1. Tl2KAgO2 (Pnnm): ML-r2SCAN+rVV10 valence-band hole effective mass 1.38 mₑ
2. Sr2AuSb (Fm-3m): ML-HSE06 ε_∞ 19.0
3. tetragonal MgF2 (110) with a rhombohedral MgB9N (10-11) overlayer: ML-r2SCAN+rVV10 with HSE06 band edges VBO (film − the substrate) 5.77 eV
4. Cd4Al6O13 (R-3): ML-r2SCAN enthalpy of formation -2.55 eV/atom
5. CuTaF8 (Iba2): ML-r2SCAN estimated band gap 1.64 eV
6. monoclinic Cu2GeS3 (010) with a hexagonal MoS2 (0001) overlayer: ML-r2SCAN+rVV10 with HSE06 band edges VBO (film − the substrate) 0.07 eV
7. Ac2SnBi2Pd3O16 (C2/c): ML-HSE06 estimated band gap 2.19 eV
8. Ba2SnOF6 (Cc): ML-r2SCAN (remark: without LO-TO splitting) maximum zone-center phonon frequency (no LO-TO splitting) 778 cm^-1
9. TiAl(101) on SnO(001) (litharge structure): ML-r2SCAN+rVV10 with HSE06 band edges n-SBH -0.25 eV
10. CuGa3P2Te2 (P-4m2), Te_P: ML-DD-RSH-CAM (remark: further charges may be stable) trap level E_t − E_v (−1/0) 1.26 eV
11. ScPt/GaP (001) Schottky junction: ML-r2SCAN with HSE06 band edges (remark: this method failed a lab check) n-SBH 0.87 eV
12. K2NaTe2I (P63/mmc): ML-r2SCAN+rVV10 estimated band gap 1.00 eV
13. Rb2TeCl6 (C2/m), (20-1) slab: ML-r2SCAN+U+rVV10 γ_surf 0.16 J/m2
14. KCN (P4mm), N_i: ML-DD-RSH-CAM (remark: further charges may be stable) trap level E_t − E_v (0/+1) 4.38 eV
15. MoCa electrode on amorphous SiO2: ML-r2SCAN (remark: a learned potential made the glass) work per unit area to separate the interface without relaxation 2.62 J/m2
16. TiIrO5 (Cmcm): ML-r2SCAN+rVV10 estimated band gap 0.00 eV
17. Ca2LaInTe4 (Cmmm), (010) slab, from the bulk band edges: ML-HSE06 VBM depth below vacuum 4.00 eV
18. Ba0.5Pb0.5ZrO3/SrSnO3 interface on NdScO3(001): an ML model of a dielectric-dependent hybrid+SOC (remark: this method failed a lab check) CBO (second layer − the first layer) -0.90 eV
19. La (P63/mmc), dilute Al solute: ML-r2SCAN solution enthalpy referenced to the pure solute element -0.65 eV
20. VPt/Ge (110) Schottky junction: ML-r2SCAN energy per unit interface area 0.68 J/m2
21. CaSn0.5Ge0.5O3/SrGeO3 on KTa0.75Nb0.25O3(001): an ML model of a dielectric-dependent hybrid+SOC (remark: this method failed a lab check) VBO (first layer − the second layer) -0.66 eV
22. H in hcp Co at 400 K: ML-r2SCAN ΔG_seg at grain boundaries -0.20 eV
23. Mn2CoSi3Ag6Te12 (I-4): ML-HSE06 with spin-orbit coupling where it matters, over all directions electron band mass 1.30 mₑ
24. monolayer α-In2Se3 (octahedral In down) on Cu(111): ML-r2SCAN+rVV10 energy per unit area to separate the interface into unrelaxed slabs 1.25 J/m2
25. BaRu2Ga2C (P4/mmm), (102) slab: ML-RPBE E_ads of OH (RPBE) -1.02 eV
26. melt-quenched amorphous Ga–Pb–As (47 at.% Ga, 34 at.% Pb and 19 at.% As): ML-r2SCAN (remark: a learned potential made the glass) zero-frequency dielectric constant 24.9
27. PmPt2CuB (I4mm): ML-r2SCAN resistivity ρ at 300 K 19.9 μΩ cm
28. RbTl2Zn2F7 (C2/c), at 300 K: ML-r2SCAN κ_lat without phonon-isotope scattering 0.75 W m⁻¹ K⁻¹
29. BaNi(SO4)2 (C2/m): ML-r2SCAN ε_s 8.2
30. Ca2(O2)Br3 (C2/m): ML-HSE06 estimated band gap 3.15 eV
31. SnCoSe4 (P2/m): ML-r2SCAN enthalpy of formation -0.31 eV/atom
32. SrMg2Bi2 (P-3m1), La_Sr: ML-r2SCAN+rVV10 with HSE06 band edges (remark: further charges may be stable) trap level E_t − E_v (0/+1) 1.11 eV